Zr6AuTe2 in P-62m by ML-r²SCAN → interband imaginary permittivity ε″ at 3 eV 14.0
Zn5Pt9P7 in Amm2 by ML-r²SCAN → interband imaginary permittivity ε″ at 3 eV 13.7
MgGa9Pd2Au6 in P212121 by ML-r²SCAN → interband imaginary permittivity ε″ at 3 eV 12.3
GeCu2Ag2 in Cmc21 by ML-r²SCAN → interband imaginary permittivity ε″ at 3 eV 10.7
BaHf2Pd3 in P4/mmm by ML-r²SCAN → interband imaginary permittivity ε″ at 3 eV 7.74
ZrZn5 in P6/mmm by ML-r²SCAN → interband imaginary permittivity ε″ at 3 eV 17.9
BaIrIn in F-43m by ML-r²SCAN → interband imaginary permittivity ε″ at 3 eV 9.7
HfIn4Zn in P21/m by ML-r²SCAN → interband imaginary permittivity ε″ at 3 eV 18.6
Bi2Sb2S3 in R-3m by ML-r²SCAN → interband imaginary permittivity ε″ at 3 eV 24.7
Mn4AuGeC2 in P-6m2 by ML-r²SCAN → interband imaginary permittivity ε″ at 3 eV 14.1
MnCuAl in Pnma by ML-r²SCAN → interband imaginary permittivity ε″ at 3 eV 13.2
Sc2Rh2Ga3Sn in Cm by ML-r²SCAN → interband imaginary permittivity ε″ at 3 eV 13.1